Rough figures, taken from calculations and perturbed at random.

For the hole barrier from the first layer into the second for a SiGe (62.5% Ge)/SiSn (3.125% Sn) heterostructure grown on Si0.5Ge0.5(001), the approximate HSE06 with spin–orbit coupling value is about 0.51 eV.
For reference, the approximate HSE06 with spin–orbit coupling hole barrier from the first layer into the second for an In0.125Al0.8125Ga0.0625P/GaAs heterostructure grown on GaAs(001) is -0.8 eV.
Going by approximate HSE06 with spin–orbit coupling, the hole barrier from the first layer into the second for a ZnSe/InGaAs (25% In) heterostructure grown on GaAs(110) should be -1.1 eV.
Checked the approximate HSE06 with spin–orbit coupling hole barrier from the first layer into the second for an AlGaN (81.25% Al)/AlGaN (93.75% Al) heterostructure grown on AlN(0001) (remark: this method failed a lab check: barrier for holes) and got 0.2 eV.
Approximate dielectric-dependent hybrid with spin–orbit coupling hole barrier from the first layer into the second for β-Ga2O3/β-Al0.75In0.25GaO3 on β-Ga2O3(010) (remark: this method failed a lab check: barrier for holes): 0.02 eV.
Checked the approximate HSE06 with spin–orbit coupling hole barrier from the first layer into the second for an AlGaAs (6.25% Al)/GaAsP (12.5% P) heterostructure grown on GaAs(001) and got about -0.19 eV.
The entry for a β-(In0.125Ga0.875)2O3/β-Al1.25In0.25Ga0.5O3 heterostructure grown on β-Ga2O3(−201) (remark: this method failed a lab check: barrier for holes) records the approximate dielectric-dependent hybrid with spin–orbit coupling hole barrier from the first layer into the second as about 0.31 eV.
For a SiGe (25% Ge)/SiGe (68.75% Ge) heterostructure grown on Si(001), the hole barrier from the first layer into the second expected from approximate HSE06 with spin–orbit coupling is -0.76 eV.
Result for an In0.75Al0.125Ga0.125P/GaAs heterostructure grown on GaAs(001), approximate HSE06 with spin–orbit coupling level, hole barrier from the first layer into the second: about -0.48 eV.
For reference, the approximate HSE06 with spin–orbit coupling hole barrier from the first layer into the second for In0.125Al0.875As/In0.3125Ga0.6875P on GaAs(110) is about 0.14 eV.
The approximate HSE06 with spin–orbit coupling result for the hole barrier from the first layer into the second of an In0.125Al0.375Ga0.5N/GaN heterostructure grown on GaN(10−10) (remark: this method failed a lab check: barrier for holes) is 0.12 eV.
Based on approximate HSE06 with spin–orbit coupling, the hole barrier from the first layer into the second for an AlAsP (37.5% P)/AlGaP (93.75% Al) heterostructure grown on GaAs(001) is estimated at about 0.1 eV.
In this work, the hole barrier from the first layer into the second for a ZnO/Mg0.0625Cd0.125Zn0.8125O heterostructure grown on ZnO(0001) (remark: this method failed a lab check: barrier for holes) at the approximate HSE06 with spin–orbit coupling level is -0.09 eV.
The approximate HSE06 with spin–orbit coupling prediction for the hole barrier from the first layer into the second of In0.1875Al0.8125N/In0.1875Ga0.8125N on GaN(0001) (remark: this method failed a lab check: barrier for holes) is about -0.4 eV.
